Estimated by a model fitted to DFT

formula, space group, system, functional, result
zinc-blende silicon carbide, -, Sn(C)-H(i), surrogate HSE06, pairing energy (positive if bound) for EF = Ev + Eg/2 0.66 eV
alpha-Al2O3, R-3c, Ga on Al's site next to interstitial K, ML-estimated HSE06, "pairing energy (positive if bound) for p-type limit, EF = Ev -0.06 eV"